LiSbSiO5 [#15]; ML-r2SCAN meta-GGA; effective mass of electrons 0.51 mₑ